> what's the room-temperature ML-estimated C_12 of ordered Cs0.5K0.5Cl?
6.7 GPa
> what's the room-temperature ML-estimated C_12 of Al3Co1.48Cu0.52?
57 GPa
> what's the room-temperature ML-estimated C_12 of Pt4C?
346 GPa
> what's the room-temperature ML-estimated C_12 of Na6Zr3GaF21?
33.2 GPa